Wherever a method is named below, the value is a machine-learned estimate of what it would give, not a calculation or measurement. Some random noise has been added.

For reference, the ML-estimated HSE06 Eb for neutral defects (positive = bound) for the F–Y complex (F_Si–Y_Ge) in zinc-blende SiGe (F-43m, alloy in an ordered configuration) is about 4.4 eV.
What does ML-estimated HSE06 give for the total association energy (energy released when the vacancy and all dopants come together, all species neutral) of a complex of one vacancy and one Mg and one Bi on adjoining lattice sites in diamond-cubic Ge? 3.6 eV.
Turning to W on Si's site next to interstitial Mn in zinc-blende SiGe (F-43m, an ordered alloy), the ML-estimated HSE06 binding energy (positive if they attract) (between neutral defects) amounts to about 2.4 eV.
When Ge-site C neighboring Ru at an interstitial site in zinc blende Si₀.₅Ge₀.₅ (#216, an ordered alloy) is treated with ML-estimated HSE06, the pairing energy for neutral defects (positive if bound) is 0.74 eV.
For the lanthanum–antimony complex (La_{Ge}–Sb_{Ge}) in α-Ge, the Eb for neutral pair from neutral constituents (energy released on pairing) expected from ML-estimated HSE06 is 1.5 eV.
The binding energy (positive if they attract) (between neutral defects) that ML-estimated HSE06 assigns to N on Ge's site next to Sn on Si's site in zinc-blende SiGe (F-43m, an ordered alloy) is about 0.92 eV.
In ML-estimated HSE06, the binding energy (positive if they attract) (between neutral defects) associated with the phosphorus-iron pair (P(Ge)–Fe(Ge)) in zinc-blende Si₀.₅Ge₀.₅ (ordered mixed crystal) is 1.3 eV.
